| crystal | symmetry | system | theory | remark | (+1/0) CTL above the VBM [eV] |
|---|---|---|---|---|---|
| orthorhombic Y3ScO6 | Cmc2_1 | Zr substitutional on Y | ML-DD-RSH-CAM | further charges may be stable | 5.8 |
| SrGe2As2 | P42mc | Sb on Ge's site | ML-r2SCAN+rVV10 with HSE06 band edges | further charges may be stable | 0.5 |
| orthorhombic SrAgVO4 | Cmcm | Sr antisite on the Ag site | ML-r2SCAN with HSE06 band edges | further charges may be stable | 3.0 |
| rhombohedral MgAl2Se4 | R-3m | Li substitutional on Mg | ML-DD-RSH-CAM | further charges may be stable | 0.2 |
| orthorhombic SrCa2O3 | Immm | F substitutional on O | ML-HSE06 | further charges may be stable | 5.0 |
| KNaTe | Pnma | Cu on K's site | ML-HSE06 | further charges may be stable | 0.5 |
| InGa3N4 | Cm | V on Ga's site | ML-r2SCAN with HSE06 band edges | further charges may be stable | 1.9 |
| Cd2Ge2As3P | C2 | Ce on Cd's site | ML-HSE06 | further charges may be stable | 0.8 |
| orthorhombic NaP | P2_12_12_1 | S substitutional on P | ML-DD-RSH-CAM | further charges may be stable | 0.8 |
| monoclinic Ca6BeCdPb8Se16 | P2_1/c | Se antisite on the Be site | ML-HSE06 | further charges may be stable | 0.1 |
| tetragonal CaMg3SiN4 | I4_1/a | Al substitutional on Mg | ML-HSE06 | further charges may be stable | 3.6 |
| tetragonal Ga2GeSe | I-42d | interstitial Ge | ML-r2SCAN with HSE06 band edges | further charges may be stable | 0.8 |
| orthorhombic SiSeS | Cmmm | F substitutional on Se | ML-r2SCAN+rVV10 with HSE06 band edges | further charges may be stable | 1.2 |
| tetragonal TiO(NO3)2 | I-4 | O-site vacancy | ML-r2SCAN+rVV10 with HSE06 band edges | further charges may be stable | 1.5 |
| SrPbF6 | R-3 | interstitial F | ML-r2SCAN with HSE06 band edges | further charges may be stable | 1.5 |
| PO2 | Cm | P vacancy | ML-HSE06 | further charges may be stable | 1.5 |